crystal & space group & case & theory & remark & result \\
\hline
RbLiRhF$_{6}$ & P312, #149 & - & ML-r2SCAN & - & m$_{h}$ 22.4 m₀ \\
TlAlP$_{2}$S$_{7}$ & P$\bar{3}$m1, #164 & - & ML-r2SCAN & - & conduction-band effective mass 0.95 m₀ \\
ZrW$_{2}$O$_{8}$ & C2/m, #12 & W–Zr antisite pair, charge: 0 & ML-r²SCAN+rVV10 & - & E$_{f}$ (close antisite pair) 2.57 eV \\
Na$_{4}$Sr$_{2}$GeSb$_{4}$ & Cc, #9 & (001) surface plane & ML-r2SCAN & - & surface energy σ 0.39 J/m2 \\
Mg3(BO3)(SbO4) & Cm & Mg migration by the vacancy mechanism, charge: 2, path: the easiest & ML-HSE06 on a learned potential's paths & - & activation energy for migration 1.26 eV \\
double perovskite WMnCa$_{2}$O$_{6}$(001) & - & from the bulk band edges & ML-HSE06 & - & IP 4.19 eV \\
MgCdTe$_{2}$ & Pm, #6 & (120) surface plane & ML-r²SCAN+rVV10 & - & IP 5.80 eV \\
BeRuIr2O6 & Cmmm & - & ML-r2SCAN & - & bulk modulus 254 GPa \\
SrNd$_{2}$O$_{4}$ & Fd$\bar{3}$m, #227 & - & ML-HSE06 & - & electronic dielectric constant 3.44 \\
glassy yttrium silicon titanium oxide (Si/(Y+Si+Ti) = 0.34, Ti/(Y+Si+Ti) = 0.25) & - & - & ML-r²SCAN with HSE06's shift & a learned potential made the glass; this method failed a lab check & estimated E$_{Tauc}$ 4.53 eV \\
Cs$_{2}$KPuF$_{7}$ & Cm, #8 & - & ML-HSE06 & - & estimated VBM–CBM gap 3.98 eV \\
Ba3Mo2O2(ReO4)4 & P-1 & - & ML-HSE06 & - & estimated VBM–CBM gap 0.90 eV \\
Hf$_{2}$MgTiO & Fm$\bar{3}$m, #225 & - & ML-r2SCAN & - & bulk modulus 127 GPa \\
Sr$_{2}$B$_{3}$Se$_{2}$ & Cmmm, #65 & - & ML-PBEsol & - & intrinsic resistivity at 300 K 39.0 uOhm cm \\
C2H14F2Fe2Na2O10Te2 & P-1 & - & ML-r²SCAN+U+rVV10 and HSE06 & - & static relative permittivity 6.30 \\
β-AlIn$_{x}$Ga$_{1-x}$O$_{3}$ (x = 0.25)/β-(Al$_{x}$In$_{1-x}$)$_{2}$O$_{3}$ (x = 0.75) interface, pseudomorphic on β-Al$_{2}$O$_{3}$(010) & - & - & an ML model of a dielectric-dependent hybrid+SOC & this method failed a lab check & E$_{v}$(β-AlIn$_{0.25}$Ga$_{0.75}$O$_{3}$) - E$_{v}$(β-Al$_{1.5}$In$_{0.5}$O$_{3}$) 0.16 eV \\